Surrogate-model predictions

When a nearest-neighbor pair of W at an Al site and substitutional Hf on the Al sublattice in w-AlN is calculated with ML-HSE06, the binding energy associated with Hf_Al(0) + W_Al(-2) → Hf_Al–W_Al(-2) is 1.51 eV.

When diffusing Ga interstitials [+1] in wurtzite ZnO is calculated with ML-r2SCAN, the migration enthalpy is 0.82 eV.

We ran ML-HSE06 on the Co_i defect adjacent to a single C interstitial in diamond cubic Si [Fd-3m] and found that its binding energy at E_F = the conduction band's bottom is 1.7 eV.

We ran ML-predicted HSE06 on a nearest-neighbor pair of a Lu_Al substitution and lithium replacing an aluminum atom in rhombohedral perovskite LaAlO3 (remark: shallow levels aren't counted) and found that its +2/+1 level relative to the VBM is 0.27 eV.

When Zn on interstitial sites with charge +2 in Si3N4 (β-phase) is calculated with estimated HSE06, the kinetic barrier to long-range diffusion is 0.05 eV.

We ran surrogate HSE06 on Mg occupying one Al site immediately neighbouring an extra Cl atom between lattice sites in α-Al2O3 and found that its charge-conserving binding energy for Mg_Al(0) + Cl_i(+1) → Mg_Al–Cl_i(+1) is 1.13 eV.

When a complex of F occupying one N site and Ga at a site normally held by Si at nearest-neighbour separation in orthorhombic Si2N2O is calculated with estimated HSE06, the equilibrium binding energy at mid-gap is 1.68 eV.

When C on As's site next to Ge on B's site in cubic BAs [F-43m] is calculated with ML-estimated HSE06, the E_B (neutral) is 2.83 eV.